Machine-learning estimates, not calculations

estimated HSE06 gives a S dopant on an O site next to a Si dopant on an O site in cubic yttrium oxide an Eb for (S_{O}-Si_{O}) (q = 0) from S_{O} (q = 0) + Si_{O} (q = 0) (energy released on pairing) of 1.11 eV.

ML-predicted HSE06 gives a Mo dopant on a Hf site next to an O vacancy defect in ferroelectric orthorhombic hafnium oxide (remark: shallow levels aren't counted) a (3-/2-) thermodynamic transition level below the conduction band edge of 0.98 eV.

estimated HSE06 predicts that a Ta dopant on a W site next to a Zn dopant on a W site in 2H-tungsten disulfide has an Eb for neutral defects (energy released on pairing) of 0.34 eV.

ML-predicted HSE06 gives a Ga dopant on a Si site next to an O dopant on a N site in β-silicon nitride (space group P63/m) an Eb for neutral defects (energy released on pairing) of 4.87 eV.

surrogate r2SCAN predicts that Sr migration by the vacancy mechanism in AlN (space group P63mc) (wurtzite, on Al's site, paired with a vacancy of Al, charge -4) has a migration barrier of 2.88 eV.

ML-HSE06 gives Ga on Hf's site next to N on O's site in HfSiO4 (space group I41/amd) an Eb for (Ga_{Hf}-N_{O}) (q = 0) from Ga_{Hf} (q = -1) + N_{O} (q = +1) (energy released on pairing) of 1.21 eV.

estimated HSE06 predicts that a S dopant on a Si site next to a Ti dopant on a C site in 4H-silicon carbide (remark: shallow levels aren't counted) has a (0/+) thermodynamic transition level below the conduction band edge of 0.85 eV.

ML-estimated HSE06 predicts that a Zr dopant on a Ge site next to a Ge vacancy defect in alpha-quartz germanium dioxide (space group P3121) has an Eb for (Zr_{Ge}-v_{Ge}) (q = +1) from Zr_{Ge} (q = +1) + v_{Ge} (q = 0) (energy released on pairing) of 2.62 eV.

ML-estimated HSE06 gives Li on Ca's site next to Mn on Ca's site in CaF2 (space group Fm-3m) (remark: shallow levels aren't counted) a (0/+) thermodynamic transition level above the valence band edge of 2.08 eV.

ML-estimated HSE06 predicts that an Al dopant on a Zn site next to a La dopant on a Zn site in zinc-blende ZnS has an Eb for (Al_{Zn}-La_{Zn}) (q = +2) from Al_{Zn} (q = +1) + La_{Zn} (q = +1) (energy released on pairing) of -0.28 eV.

ML-HSE06 predicts that S migration by the vacancy mechanism in ZnTe (space group F-43m) (zinc-blende, on Te's site, paired with a vacancy of Te, charge 0) has a migration barrier of 1.99 eV.

estimated r2SCAN predicts that Ni migration by the interstitial mechanism in ZnSe (space group F-43m) (zinc-blende, charge +2) has a migration barrier of 0.52 eV.

ML-predicted HSE06 gives a Sb dopant on a Si site next to a N interstitial in low quartz (silica) (remark: shallow levels aren't counted) a (+/2+) thermodynamic transition level below the conduction band edge of 6.95 eV.

surrogate HSE06 gives a Ta dopant on an In site next to a Zn dopant on an In site in CuAu-I ordered InGaAs2 (space group P-4m2) (ordered arrangement of the alloy atoms) (remark: shallow levels aren't counted) a (0/+) thermodynamic transition level below the conduction band edge of 0.03 eV.

surrogate HSE06 predicts that Be on Ge's site next to interstitial O in diamond-cubic Ge (space group Fd-3m) has an Eb for (Be_{Ge}-O_{i}) (q = 0) from Be_{Ge} (q = -2) + O_{i} (q = 0) + 2 h⁺ (energy released on pairing) of 0.5 eV.

ML-HSE06 predicts that an aluminum divacancy in aluminum arsenide (AlAs) has an Eb for (v_{Al}-v_{Al}) (q = -1) from v_{Al} (q = -1) + v_{Al} (q = 0) (energy released on pairing) of 0.96 eV.

surrogate r2SCAN predicts that O_{i} migration in gallium arsenide (GaAs) (doubly negative) has a migration barrier of 1.74 eV.

ML-estimated HSE06 predicts that an As dopant on a B site next to a Ga dopant on a B site in hexagonal boron nitride has an Eb for (As_{B}-Ga_{B}) (q = +2) from As_{B} (q = +2) + Ga_{B} (q = 0) (energy released on pairing) of 0.17 eV.

ML-HSE06 gives Re on Zr's site next to interstitial Zr in HfZrO4 (space group Pc) (an ordered alloy) (remark: shallow levels aren't counted) a (0/+) thermodynamic transition level above the valence band edge of 4.2 eV.

ML-predicted HSE06 predicts that a Fe interstitial next to a H interstitial in silicon (Si) (remark: shallow levels aren't counted) has a (0/+) thermodynamic transition level above the valence band edge of 0.05 eV.

ML-estimated HSE06 gives Be on Al's site next to Zn on Al's site in α-Al2O3 (space group R-3c) an Eb for neutral defects (energy released on pairing) of 0.56 eV.

ML-predicted HSE06 gives a Nb dopant on a Ga site next to a N vacancy defect in gallium nitride (GaN) an Eb for neutral defects (energy released on pairing) of 1.87 eV.

surrogate r2SCAN gives diffusion of the N_{O}-v_{O} complex in tetragonal zirconia (space group P42/nmc) (singly positive) a migration barrier of 1.12 eV.

ML-estimated HSE06 gives a C dopant on a Si site next to a S dopant on a Si site in zinc-blende SiGe (space group F-43m) (ordered arrangement of the alloy atoms) an Eb for neutral defects (energy released on pairing) of 0.24 eV.